P-4m2 InGaSb2(100) [zincblende (110)] on an Ama2 Sr2SnS4(010) substrate | ML-r2SCAN+rVV10 (remark: this method failed a lab check) | work of separation: 0.46 J m-2
O8Ti4Zn (Cm) | ML-r2SCAN+U (remark: without LO-TO splitting) | top zone-centre optical mode: 737 1/cm